These calculated values have been blurred a little, so none is exact.

System: the RhTe2/single-layer PtSe2 contact; functional: approximate r2SCAN+rVV10; unrelaxed work of separation: about 0.27 J/m².
Using approximate r2SCAN, we find that the unrelaxed work of separation for a crystalline W3TiN4 gate on a-Al2O3 (remark: a learned potential made the glass) is about 1.18 J/m².
If you need the unrelaxed work of separation for a crystalline ZrC gate on a-Al2O3 (remark: a learned potential made the glass), approximate r2SCAN gives 1.71 J/m².
With exchange and correlation described by approximate r2SCAN+rVV10, the unrelaxed work of separation for the NiSi2(111)/single-layer GaTe contact is 0.24 J/m².
With the approximate r2SCAN functional, the unrelaxed work of separation for a crystalline Ti3HfN4 gate on a-ZrO2, with 4.5 interfacial O atoms per nm² (remark: a learned potential made the glass) works out to about 4.63 J/m².
In the approximate r2SCAN description of a Cu3Al gate on a-HfO2 (remark: a learned potential made the glass), the unrelaxed work of separation is 1.53 J/m².
If you need the unrelaxed work of separation for the VN(100)/single-layer WSe2 contact, approximate r2SCAN+rVV10 gives 0.30 J/m².
Approximate r2SCAN+rVV10 puts the unrelaxed work of separation for the ZrSiSe/single-layer α-In2Se3 (octahedral In down) contact at 0.5 J/m².
The approximate r2SCAN+rVV10 functional places the unrelaxed work of separation for the In(001)/single-layer ZrSe3 contact (remark: the sheet didn't stay whole) at 0.59 J/m².
With the approximate r2SCAN functional, the unrelaxed work of separation for a crystalline Ag3Mo gate on a-HfO2 (remark: a learned potential made the glass) works out to about 0.82 J/m².
Approximate r2SCAN predicts the unrelaxed work of separation for a Ta gate on a-HfO2 (remark: a learned potential made the glass) to be about 3.1 J/m².
In approximate r2SCAN+rVV10, the unrelaxed work of separation associated with the NiSi2(111)/single-layer PbI2 contact is 0.7 J/m².
Q: What is the approximate r2SCAN unrelaxed work of separation for a crystalline Hf3AlC4 gate on a-ZrO2, with 2 interfacial O atoms per nm² (remark: a learned potential made the glass)? A: about 4.7 J/m².
Entry for monolayer TiS3 on PtTe2: approximate r2SCAN+rVV10 unrelaxed work of separation = 0.84 J/m².
The entry for a Ta3Co gate on a-HfO2 (remark: a learned potential made the glass) records the approximate r2SCAN unrelaxed work of separation as about 3.56 J/m².
